Machine-learning estimates for known or invented materials:

Sb(0001) coating on wurtzite-structured BeO(10−10) / ML-r2SCAN+rVV10 with HSE06 band edges / electron Schottky barrier: 5.5 eV
W(110) coating on GeO2(110) (rutile type) / ML-r2SCAN+rVV10 with HSE06 band edges / electron Schottky barrier: 0.8 eV
In(101) coating on ilmenite-structured ZnTiO3(10−14) / ML-r2SCAN+rVV10 with HSE06 band edges / electron Schottky barrier: 1.0 eV
Cd(0001) on KBr(001) (rock salt structure) / ML-r2SCAN+rVV10 with HSE06 band edges / electron Schottky barrier: 2.4 eV
Al(001) coating on zircon-structured ZrSiO4(101) / ML-r2SCAN+rVV10 with HSE06 band edges / electron Schottky barrier: 2.0 eV
K(110) coating on HfO2(101) (tetragonal zirconia type) / ML-r2SCAN+rVV10 with HSE06 band edges / electron Schottky barrier: 0.8 eV
RuAl(110) coating on rutile-structured ZnF2(110) / ML-r2SCAN+rVV10 with HSE06 band edges / electron Schottky barrier: 1.5 eV
Au(111) coating on rock salt-structured KCl(001) / ML-r2SCAN+rVV10 with HSE06 band edges / electron Schottky barrier: 3.8 eV
Rh(001) on YAlO3(100) (orthorhombic perovskite structure) / ML-r2SCAN+rVV10 with HSE06 band edges / electron Schottky barrier: 3.7 eV
Cu(111) coating on Sr-ended orthorhombic perovskite-structured SrZrO3(010) / ML-r2SCAN+rVV10 with HSE06 band edges / electron Schottky barrier: 2.1 eV
Cu(001) on ZnAl2O4(001) (spinel structure) / ML-r2SCAN+rVV10 with HSE06 band edges / electron Schottky barrier: 2.4 eV
CuPd(110) coating on baryte-structured BaSO4(100) / ML-r2SCAN+rVV10 with HSE06 band edges / electron Schottky barrier: 3.7 eV